A fitted model's guesses for known or invented materials (not first-principles results):

[an ML model of a dielectric-dependent hybrid+SOC] β-AlGaO3/β-Lu2O3 heterostructure grown on β-Ga2O3(010) (remark: this method failed a lab check): valence band offset of β-AlGaO3 with respect to β-Lu2O3 = -0.55 eV
[an ML model of a dielectric-dependent hybrid+SOC] β-Al0.5Ga1.5O3/β-Al0.5In0.5GaO3 on β-Al0.75Ga1.25O3(010) (remark: this method failed a lab check): valence band offset of β-Al0.5Ga1.5O3 with respect to β-Al0.5In0.5GaO3 = -0.21 eV
[an ML model of a dielectric-dependent hybrid+SOC] β-Ga2O3/β-Al0.25In0.5Ga1.25O3 heterostructure grown on β-Al0.5Ga1.5O3(010) (remark: this method failed a lab check): valence band offset of β-Ga2O3 with respect to β-Al0.25In0.5Ga1.25O3 = -0.20 eV
[an ML model of a dielectric-dependent hybrid+SOC] β-Ga1.5Al0.5O3/β-Al0.25In0.25Ga1.5O3 heterostructure grown on β-Ga2O3(010) (remark: this method failed a lab check): valence band offset of β-Al0.5Ga1.5O3 with respect to β-Al0.25In0.25Ga1.5O3 = 0.05 eV
[an ML model of a dielectric-dependent hybrid+SOC] β-Ga1.5In0.5O3/β-Al0.25In0.5Ga1.25O3 heterostructure grown on β-AlIn0.25Ga0.75O3(010) (remark: this method failed a lab check): valence band offset of β-In0.5Ga1.5O3 with respect to β-Al0.25In0.5Ga1.25O3 = -0.10 eV
[an ML model of a dielectric-dependent hybrid+SOC] β-Ga0.75Al1.25O3/β-In0.5Al0.5GaO3 heterostructure grown on β-Al0.25In0.25Ga1.5O3(−201) (remark: this method failed a lab check): valence band offset of β-Al1.25Ga0.75O3 with respect to β-Al0.5In0.5GaO3 = -0.59 eV
[an ML model of a dielectric-dependent hybrid+SOC] KNbO3/Pb0.5Ba0.5TiO3 heterostructure grown on AgNbO3(001) (remark: this method failed a lab check): valence band offset of KNbO3 with respect to Ba0.5Pb0.5TiO3 = -0.93 eV
[an ML model of a dielectric-dependent hybrid+SOC] BiScO3/AgNbO3 heterostructure grown on NdScO3(001) (remark: this method failed a lab check): valence band offset of BiScO3 with respect to AgNbO3 = -0.10 eV
[an ML model of a dielectric-dependent hybrid+SOC] CaGe0.5Sn0.5O3/Sr0.5Ca0.5Sn0.75Ge0.25O3 heterostructure grown on KTa0.5Nb0.5O3(001) (remark: this method failed a lab check): valence band offset of CaSn0.5Ge0.5O3 with respect to Sr0.5Ca0.5Sn0.75Ge0.25O3 = 0.05 eV
[an ML model of a dielectric-dependent hybrid+SOC] PbZrO3/Ba0.5Ca0.5ZrO3 on PbSnO3(001) (remark: this method failed a lab check): valence band offset of PbZrO3 with respect to Ba0.5Ca0.5ZrO3 = 1.29 eV
[an ML model of a dielectric-dependent hybrid+SOC] LaSc0.25Al0.75O3/YScO3 heterostructure grown on Ba0.5Pb0.5TiO3(001) (remark: this method failed a lab check): valence band offset of LaAl0.75Sc0.25O3 with respect to YScO3 = 0.01 eV
[an ML model of a dielectric-dependent hybrid+SOC] Sr0.5Pb0.5Hf0.25Ti0.75O3/LaScO3 heterostructure grown on PbHfO3(001) (remark: this method failed a lab check): valence band offset of Sr0.5Pb0.5Hf0.25Ti0.75O3 with respect to LaScO3 = 0.86 eV
[an ML model of a dielectric-dependent hybrid+SOC] BaZrO3/SrTi0.25Sn0.75O3 heterostructure grown on Sr0.5Pb0.5Zr0.5Sn0.5O3(001) (remark: this method failed a lab check): valence band offset of BaZrO3 with respect to SrSn0.75Ti0.25O3 = -0.04 eV
[an ML model of a dielectric-dependent hybrid+SOC] β-In0.5Al1.5O3/β-Sc0.5Al0.5GaO3 heterostructure grown on β-In0.25Ga1.75O3(010) (remark: this method failed a lab check): valence band offset of β-Al1.5In0.5O3 with respect to β-Al0.5Sc0.5GaO3 = -0.38 eV
[an ML model of a dielectric-dependent hybrid+SOC] BaGe0.25Hf0.75O3/PbZrO3 heterostructure grown on BaZr0.5Sn0.5O3(001) (remark: this method failed a lab check): valence band offset of BaHf0.75Ge0.25O3 with respect to PbZrO3 = -0.99 eV
[an ML model of a dielectric-dependent hybrid+SOC] BaTiO3/SrZr0.75Sn0.25O3 on KTa0.5Nb0.5O3(001) (remark: this method failed a lab check): valence band offset of BaTiO3 with respect to SrZr0.75Sn0.25O3 = 0.89 eV
[an ML model of a dielectric-dependent hybrid+SOC] SrSnO3/BaGe0.75Ti0.25O3 heterostructure grown on BaZr0.75Sn0.25O3(001) (remark: this method failed a lab check): valence band offset of SrSnO3 with respect to BaTi0.25Ge0.75O3 = -0.78 eV
[an ML model of a dielectric-dependent hybrid+SOC] β-Ga0.75Al1.25O3/β-Al1.5In0.25Ga0.25O3 heterostructure grown on β-Ga2O3(−201) (remark: this method failed a lab check): valence band offset of β-Al1.25Ga0.75O3 with respect to β-Al1.5In0.25Ga0.25O3 = -0.10 eV
[an ML model of a dielectric-dependent hybrid+SOC] β-Ga2O3/β-Al0.25In0.5Ga1.25O3 on β-Al0.5In0.25Ga1.25O3(−201) (remark: this method failed a lab check): valence band offset of β-Ga2O3 with respect to β-Al0.25In0.5Ga1.25O3 = -0.34 eV
[an ML model of a dielectric-dependent hybrid+SOC] SrSnO3/KTaO3 heterostructure grown on LaInO3(001) (remark: this method failed a lab check): valence band offset of SrSnO3 with respect to KTaO3 = -0.53 eV
[an ML model of a dielectric-dependent hybrid+SOC] LaY0.75Ga0.25O3/Pb0.5Sr0.5SnO3 heterostructure grown on PbZrO3(001) (remark: this method failed a lab check): valence band offset of LaGa0.25Y0.75O3 with respect to Sr0.5Pb0.5SnO3 = -0.33 eV
[an ML model of a dielectric-dependent hybrid+SOC] Ba0.5Sr0.5ZrO3/Ba0.5Sr0.5Zr0.75Sn0.25O3 on SrHfO3(001) (remark: this method failed a lab check): valence band offset of Ba0.5Sr0.5ZrO3 with respect to Ba0.5Sr0.5Zr0.75Sn0.25O3 = 0.07 eV
[an ML model of a dielectric-dependent hybrid+SOC] PbTiO3/Ca0.5Ba0.5HfO3 heterostructure grown on CaZrO3(001) (remark: this method failed a lab check): valence band offset of PbTiO3 with respect to Ba0.5Ca0.5HfO3 = 1.54 eV
[an ML model of a dielectric-dependent hybrid+SOC] PbGeO3/PbSnO3 on LaLu0.75Y0.25O3(001) (remark: this method failed a lab check): valence band offset of PbGeO3 with respect to PbSnO3 = 0.34 eV
[an ML model of a dielectric-dependent hybrid+SOC] K0.5Ag0.5TaO3/KNbO3 on GdScO3(001) (remark: this method failed a lab check): valence band offset of K0.5Ag0.5TaO3 with respect to KNbO3 = 0.13 eV
[an ML model of a dielectric-dependent hybrid+SOC] β-Ga1.5Al0.5O3/β-AlGa0.5In0.5O3 heterostructure grown on β-Al0.75Ga1.25O3(001) (remark: this method failed a lab check): valence band offset of β-Al0.5Ga1.5O3 with respect to β-AlIn0.5Ga0.5O3 = -0.13 eV
[an ML model of a dielectric-dependent hybrid+SOC] β-Ga1.75In0.25O3/β-Ga1.5In0.5O3 heterostructure grown on β-Ga2O3(001) (remark: this method failed a lab check): valence band offset of β-In0.25Ga1.75O3 with respect to β-In0.5Ga1.5O3 = -0.12 eV
[an ML model of a dielectric-dependent hybrid+SOC] Pb0.5Sr0.5SnO3/PbSnO3 heterostructure grown on CaZr0.75Hf0.25O3(001) (remark: this method failed a lab check): valence band offset of Sr0.5Pb0.5SnO3 with respect to PbSnO3 = -0.07 eV
[an ML model of a dielectric-dependent hybrid+SOC] β-Al1.25In0.25Ga0.5O3/β-Ga1.75Al0.25O3 heterostructure grown on β-Al0.25In0.25Ga1.5O3(010) (remark: this method failed a lab check): valence band offset of β-Al1.25In0.25Ga0.5O3 with respect to β-Al0.25Ga1.75O3 = -0.19 eV
[an ML model of a dielectric-dependent hybrid+SOC] β-Ga1.5Al0.5O3/β-Al0.25In0.25Ga1.5O3 heterostructure grown on β-Al1.5Ga0.5O3(−201) (remark: this method failed a lab check): valence band offset of β-Al0.5Ga1.5O3 with respect to β-Al0.25In0.25Ga1.5O3 = -0.22 eV
[an ML model of a dielectric-dependent hybrid+SOC] Na0.5K0.5TaO3/Pb0.5Ba0.5TiO3 heterostructure grown on SrHf0.25Ti0.75O3(001) (remark: this method failed a lab check): valence band offset of K0.5Na0.5TaO3 with respect to Ba0.5Pb0.5TiO3 = -1.12 eV
[an ML model of a dielectric-dependent hybrid+SOC] β-In0.5Al1.5O3/β-Ga1.75In0.25O3 heterostructure grown on β-Al1.5Ga0.5O3(−201) (remark: this method failed a lab check): valence band offset of β-Al1.5In0.5O3 with respect to β-In0.25Ga1.75O3 = -0.17 eV